These calculated values have been blurred a little, so none is exact.

We report the approximate DFT-r2SCAN ε(0/-) − E_v for antisite Si on the N sublattice adjacent to a Mg dopant on a Si site in β-silicon nitride as 3.2 eV.
According to approximate PBE0, the ε(3+/+) − E_v for a N dopant on an O site adjacent to a Ga dopant on a Si site in alpha-quartz silica (P3221, trigonal) (remark: the host may rearrange around Ga_Si–N_O(+3); Ga_Si–N_O(+3) may not be converged) equals about 1.3 eV.
The approximate PBE0 ε(3+/2+) − E_v for an interstitial H atom adjacent to a Ti dopant on a Mg site in MgO (magnesium oxide) (Fm-3m, cubic) is 3.1 eV.
For the ε(+/0) − E_v for a vacant O site adjacent to an Al dopant on a Hf site in ordered Hf0.5Zr0.5O2 (Pc, monoclinic, compositionally ordered alloy), the approximate DFT-r2SCAN value is 3.18 eV.
Within approximate DFT-r2SCAN, the ε(2-/4-) − E_v for a P dopant on a Si site adjacent to an O dopant on a N site in β-silicon nitride (P63/m, hexagonal) (remark: some electrons of O_N–P_Si(-4) may be the host's own; O_N–P_Si(-4) may not be converged) comes to 4.96 eV.
With exchange and correlation described by approximate DFT-HSE06, the ε(2+/+) − E_v for a N dopant on an O site adjacent to a Ca dopant on a La site in rhombohedral perovskite lanthanum aluminate (remark: the host may rearrange around Ca_La–N_O(+1)) is about 1.4 eV.
